# Predictions of a model fitted to DFT (not first-principles results)

When hexagonal HfSeS (space group No. 174) is calculated with ML-HSE06, the predicted electronic band gap is 1.40 eV.
We ran ML-HSE06 on monoclinic Tl2MgIrO6 (space group No. 14) and found that its predicted electronic band gap is 0.50 eV.
We ran ML-HSE06 on Ba3SrSb2O9 (space group P-1) and found that its predicted electronic band gap is 5.05 eV.
When SmSeF (space group P4/nmm) is calculated with ML-GW (G0W0 from r2SCAN) (remark: 4f levels left out), the predicted electronic band gap is 2.34 eV.
We ran ML-G0W0 with spin-orbit coupling on Sr4AlIn3Cu4Se12 (space group P1) and found that its predicted electronic band gap is 1.68 eV.
When rhombohedral Li4Y3FeAs2S9 (space group No. 166) is calculated with ML-HSE06, the predicted electronic band gap is 0.75 eV.
We ran ML-HSE06 on rhombohedral BiSb3Se8 (space group No. 166) and found that its predicted electronic band gap is 0.00 eV.
When Ba4SnIr2O10 (space group Cmc21) is calculated with ML-HSE06, the predicted electronic band gap is 1.39 eV.
We ran ML-HSE06 on trigonal Sc3Zr2TaC6 (space group No. 157) and found that its predicted electronic band gap is 0.00 eV.
We ran ML-HSE06 on rhombohedral CaFe3(BO3)4 (space group No. 155) and found that its predicted electronic band gap is 0.15 eV.
When trigonal SrLaIrO6 (space group No. 163) is calculated with ML-HSE06, the predicted electronic band gap is 0.31 eV.
When N3Se3F3 (space group R-3) is calculated with ML-HSE06+D3, the predicted electronic band gap is 4.20 eV.